Surrogate-model predictions

## 4H-SiC, Ti substituting for Si as a nearest neighbour of Se at a site normally held by Si
ML-predicted HSE06 results
binding energy associated with Se_Si(0) + Ti_Si(-1) → Se_Si–Ti_Si(-1): 0.51 eV